Machine-learning estimates, not calculations

| Formula | Theory | Remark | Ideal work of separation [J/m2] |
|---|---|---|---|
| NbIr(110) (P4/mmm)/Dy(101̄0) (P6₃/mmc) interface | estimated r2SCAN+rVV10 | - | 3.56 |
| Nb(110) on Co-ended CoSi(111) (FeSi structure) | estimated r2SCAN+rVV10 | this method has passed no lab check, and failed one on pairs that react | 4.27 |
| LaS(100) (Fm3̄m)/CaCd₂P₂(101̄1) (P3̄m1) interface | estimated r2SCAN+rVV10 | this method failed a lab check: work of separation | 1.09 |
| CaPtO₃(010) (Cmcm)/AlN(101̄0) (P6₃mc) interface | estimated r2SCAN+rVV10 | - | 1.66 |
| CuAu(110) (P4/mmm)/SrNb₄O₆(001) (P4/mmm) interface | estimated r2SCAN+rVV10 | - | 1.45 |
| Cu₃Al(021) (Pmmn)/PtTe₂(0001) (P3̄m1) interface | estimated r2SCAN+rVV10 | - | 1.11 |
| Xe(100) (Fm3̄m)/CdS(110) (F4̄3m) interface | estimated r2SCAN+rVV10 | - | 0.15 |
| BaTiO₃(100) (P4mm)/TmOI(001) (P4/nmm) interface | estimated r2SCAN+rVV10 | - | 0.54 |